{"compound": "cubic gold tantalum selenide (Au3TaSe4)", "space_group": "P-43m, No. 215", "system": "Ba atom occupying an Au lattice site", "method": "ML-DFT-HSE06", "remark": "further charges may be stable", "transition level ε(+/0) measured from the VBM [eV]": 1.2}
{"compound": "Sc2(CN2)3", "space_group": "R-3c", "system": "(10-11) surface", "method": "ML-DFT-r2SCAN", "γ_surf [J/m2]": 0.7}
{"compound": "GaAs0.5P0.5/In0.4375Al0.1875Ga0.375As heterojunction, strained to AlP (001)", "method": "ML-HSE06 with spin–orbit coupling", "remark": "this method failed a lab check", "valence-band edge of the first layer above that of the second layer [eV]": -0.4}
{"compound": "InGaAs2(110) covered by Er5Ga3", "method": "ML-r²SCAN with HSE06 band edges", "remark": "this method failed a lab check; 4f levels left out", "electron Schottky barrier [eV]": -0.2}
{"compound": "orthorhombic Y3B7Co2", "space_group": "Immm, No. 71", "method": "ML-DFT-r2SCAN", "shear elastic modulus [GPa]": 143}
{"compound": "a-Si-Ba-O-N (cation ratio Si:Ba = 94:6, N/(N+O) = 0.66)", "method": "ML-r²SCAN+rVV10", "remark": "a learned potential made the glass", "energy of formation from the elements [eV/atom]": -1.7}
{"compound": "a-Si0.6Sc0.4S1.8 deposited on 4H-SiC", "method": "ML-r²SCAN with hybrid band edges", "remark": "a learned potential made the glass; this method failed a lab check", "conduction band offset (CBO, the insulator relative to the semiconductor) [eV]": 1.1}
{"compound": "tetragonal BaSr2ZnSb2O", "space_group": "I4mm, No. 107", "system": "at 300 kelvin", "method": "ML-r²SCAN+rVV10", "isotopically pure κph [W m-1 K-1]": 2.4}
{"compound": "orthorhombic cesium copper scandium fluoride (CsCuScF6)", "space_group": "Imma, No. 74", "method": "ML-r²SCAN+U", "predicted bandgap [eV]": 2.7}
{"compound": "monoclinic radium tin oxide (Ra2SnO4)", "space_group": "Cc, No. 9", "method": "ML-DFT-r2SCAN", "isotropic average of the lattice thermal conductivity tensor at 300 K without isotopic disorder (phonon Boltzmann equation, r2SCAN meta-GGA) [W m-1 K-1]": 1.3}
{"compound": "a-BNbOx (B:Nb = 61:39)", "method": "ML-r²SCAN+rVV10", "remark": "a learned potential made the glass", "Young modulus [GPa]": 49}
{"compound": "tetragonal gold chloride (AuCl)", "space_group": "I41/amd, No. 141", "system": "interstitial Mg, defect formation energy minimized over growth conditions", "method": "ML-r²SCAN+rVV10 with HSE06 band edges", "remark": "further charges may be stable", "midgap formation energy [eV]": 3.2}